ML estimates for possibly hypothetical materials (not calculations).

Within ML-r2SCAN+rVV10 with HSE06 band edges, I4/mmm Ba₂ZrO₄(001) with a Pnma nickel monosilicide (011) overlayer (remark: this method failed a lab check) is found to have a Schottky barrier Φ_n of 0.6 eV.
Within ML-r2SCAN+rVV10, Co₅Rb₃S₁₅Sn₂Ti₅ (301) (P2₁/m) is found to have an ionisation energy of 4.0 eV.
Be5O4S (R3m) was studied in ML-r2SCAN+rVV10, where its average lattice thermal conductivity κ_L at 300 K without isotope scattering (Boltzmann transport equation, r2SCAN) equals 113 W/m·K.
Within ML-HSE06 with spin–orbit coupling, In0.9375Ga0.0625As/AlAs on AlP(001) (remark: this method failed a lab check) is found to have a CBM of the second layer relative to the first layer of 0.5 eV.
Within ML-r2SCAN+rVV10 with HSE06 band edges, Pmn2₁ Cu₂MgSiS₄(010) with a P-31m ditantalum nitride (10-10) overlayer (remark: this method failed a lab check) is found to have a Schottky barrier Φ_n of 1.6 eV.
Within ML-HSE06, Sr3NbZn8In13P6 (F-43m) is found to have an estimated electronic band gap of 0.0 eV.
Within ML-r2SCAN+rVV10 with HSE06 band edges, ML hafnium disulfide on a ruthenium aluminide (110) electrode (remark: this method failed a lab check) is found to have a Schottky barrier Φ_n of 0.5 eV.
72SiO₂-28ZrO₂ glass (mol%) was studied in ML-r2SCAN+rVV10 (remark: a learned potential made the glass), where its elastic modulus (E) equals 69 GPa.
The point defect V_Ca (q = 0) in AuCa₂Ge₃ (Fddd) (in the calcium-rich limit) was studied in ML-r2SCAN, where its ΔE_f equals 3.2 eV.
F₁₉Fe₃Ni₅ (P1) was studied in ML-HSE06, where its estimated electronic band gap equals 3.9 eV.
Within ML-r2SCAN+rVV10, the point defect V_H (q = 0) in C₁₇H₁₅CdIO₆ (C2/c) (in the hydrogen-rich limit) is found to have a ΔE_f of 2.1 eV.
Within ML-r2SCAN+rVV10, amorphous Bi9Se74Te17 (remark: a learned potential made the glass) is found to have an elastic modulus (E) of 15 GPa.
Within ML-r2SCAN, the point defect V_Co (q = 0) in AlAuCo₂ (Fm-3m) (in the cobalt-rich limit) is found to have a ΔE_f of 0.4 eV.
Within ML-r2SCAN, P₄Pd₃Pr₂ (118) (P-4m2) is found to have an E_vac − E_F of 4.0 eV.
copper containing dissolved arsenic at 900 kelvin was studied in ML-r2SCAN, where its ΔG_seg (bulk → GB) equals -0.6 eV.
C₂Gd₂Re (Pnma) was studied in ML-r2SCAN, where its electrical resistivity at 300 K equals 61 μΩ·cm.